Approximate values from a learned model for real and hypothetical materials:

| formula | space group | functional | remark | result |
|---|---|---|---|---|
| RaSr₄Lu₂In₆Se₁₇ | #5 | ML-r²SCAN | without LO-TO splitting | highest zone-center phonon frequency 242 cm-1 |
| CeFeAsO | #129 | ML-HSE | - | estimated band gap 0.61 eV |